# Approximate values from a learned model for known or invented materials

We ran ML-r2SCAN+rVV10 on C12H6CdCl2P2O4 (space group C2/c) (remark: without LO-TO splitting) and found that its highest Γ-point phonon frequency is 3125 1/cm. When Y3Co2Te2 (space group P-3m1) is calculated with ML-r2SCAN+rVV10 (remark: without LO-TO splitting), the highest Γ-point phonon frequency is 251 1/cm. We ran ML-DFT-r2SCAN on Hf1 Mo6 S8 (space group P1) (remark: without LO-TO splitting) and found that its highest Γ-point phonon frequency is 433 1/cm. When B2 Se1 Te3 Zn1 (space group P1) is calculated with ML-r2SCAN+rVV10 (remark: without LO-TO splitting), the highest Γ-point phonon frequency is 606 1/cm. When Co1 Ge1 Se3 Te1 (space group P-1) is calculated with ML-r2SCAN+rVV10 (remark: without LO-TO splitting), the highest Γ-point phonon frequency is 301 1/cm. When MgAlBO4 (space group Imma) is calculated with ML-DFT-r2SCAN (remark: without LO-TO splitting), the highest Γ-point phonon frequency is 1034 1/cm. We ran ML-r2SCAN+U on F6 Mg1 Mo1 Na1 (space group P-31c) (remark: without LO-TO splitting) and found that its highest Γ-point phonon frequency is 563 1/cm. When Cl12 Cs1 Mo2 Rb3 (space group Fm-3m) is calculated with ML-r2SCAN+U+rVV10 (remark: without LO-TO splitting), the highest Γ-point phonon frequency is 346 1/cm.